Estimates for ideal, clean interfaces

## tetragonal Zr₅Te₄ (110)/monoclinic CuAl (10-1) interface
ML-predicted r2SCAN+rVV10 results
W_sep: 1.27 J/m^2

## hexagonal Ru₇B₃ (10-10)/cubic RbBr (100) interface
ML-predicted r2SCAN+rVV10 results
remark: this method failed a lab check: work of separation
W_sep: 0.78 J/m^2

## I-4 Cu2ZnSnS4(100) on Pnma GeS(001)
ML-predicted r2SCAN+rVV10 results
W_sep: 0.58 J/m^2

## cubic InSb (100)/cubic CsH (110) interface
ML-predicted r2SCAN+rVV10 results
W_sep: 0.67 J/m^2